ML estimates for known or invented materials (not simulated directly)

[ML-r2SCAN] V2S [P-31m, No. 162] (remark: without LO-TO splitting): highest-frequency Γ mode without LO–TO splitting = 414 cm-1
[ML-r2SCAN+U] NiFeF6 [R-3] (remark: without LO-TO splitting): highest-frequency Γ mode without LO–TO splitting = 592 cm-1
[ML-r2SCAN] BaTaVO6 [P3] (remark: without LO-TO splitting): highest-frequency Γ mode without LO–TO splitting = 809 cm-1
[ML-r2SCAN] VCrO4 [I41md, No. 109] (remark: without LO-TO splitting): highest-frequency Γ mode without LO–TO splitting = 794 cm-1
[ML-r2SCAN] Pd2LaO3 [Pmmn, No. 59] (remark: without LO-TO splitting): highest-frequency Γ mode without LO–TO splitting = 592 cm-1
[ML-r2SCAN] Cu16V8Si7GeTe4Se28 [P21, No. 4] (remark: without LO-TO splitting): highest-frequency Γ mode without LO–TO splitting = 453 cm-1
[ML-r2SCAN+rVV10] Sb2Sn3Te6 [R-3m, No. 166] (remark: without LO-TO splitting): highest-frequency Γ mode without LO–TO splitting = 156 cm-1
[ML-r2SCAN] TiLaAsO6 [C2, No. 5] (remark: without LO-TO splitting): highest-frequency Γ mode without LO–TO splitting = 741 cm-1
[ML-r2SCAN+U] CrCaF5 [Immm, No. 71] (remark: without LO-TO splitting): highest-frequency Γ mode without LO–TO splitting = 638 cm-1
[ML-r2SCAN] FeBe2Ba2B7O16 [P-1, No. 2] (remark: without LO-TO splitting): highest-frequency Γ mode without LO–TO splitting = 1475 cm-1
[ML-r2SCAN+rVV10] Dy2CdS4 [Fd-3m] (remark: without LO-TO splitting): highest-frequency Γ mode without LO–TO splitting = 335 cm-1
[ML-r2SCAN] VP2Br9O3 [C2/c, No. 15] (remark: without LO-TO splitting): highest-frequency Γ mode without LO–TO splitting = 1019 cm-1
[ML-r2SCAN+rVV10] Mg2SiAg4SnO8 [P1] (remark: without LO-TO splitting): highest-frequency Γ mode without LO–TO splitting = 861 cm-1
[ML-r2SCAN] Ga3RbO5 [Pna21, No. 33] (remark: without LO-TO splitting): highest-frequency Γ mode without LO–TO splitting = 849 cm-1
[ML-r2SCAN+U] Co6FeLaSr2O17 [Amm2, No. 38] (remark: without LO-TO splitting): highest-frequency Γ mode without LO–TO splitting = 697 cm-1
[ML-r2SCANh] GaCuSi2As4 [I-4, No. 82] (remark: without LO-TO splitting): highest-frequency Γ mode without LO–TO splitting = 414 cm-1
[ML-r2SCAN] Ru3AlGe2 [P6/mmm] (remark: without LO-TO splitting): highest-frequency Γ mode without LO–TO splitting = 350 cm-1
[ML-r2SCAN+U] CNbO3N [C2/m, No. 12] (remark: without LO-TO splitting): highest-frequency Γ mode without LO–TO splitting = 1923 cm-1
[ML-r2SCAN] LiPO3NH3 [P21/c, No. 14] (remark: without LO-TO splitting): highest-frequency Γ mode without LO–TO splitting = 3396 cm-1
[ML-r2SCAN] Zr2CuO5 [P-1, No. 2] (remark: without LO-TO splitting): highest-frequency Γ mode without LO–TO splitting = 732 cm-1
[ML-r2SCAN] Fe13Si3 [R3, No. 146] (remark: without LO-TO splitting): highest-frequency Γ mode without LO–TO splitting = 375 cm-1
[ML-r2SCANh] BiCa4O6 [Amm2, No. 38] (remark: without LO-TO splitting): highest-frequency Γ mode without LO–TO splitting = 562 cm-1
[ML-r2SCAN] Sr2Si3O8 [P21/c, No. 14] (remark: without LO-TO splitting): highest-frequency Γ mode without LO–TO splitting = 1135 cm-1
[ML-r2SCAN+rVV10] Y3CuGeS7 [P63] (remark: without LO-TO splitting): highest-frequency Γ mode without LO–TO splitting = 433 cm-1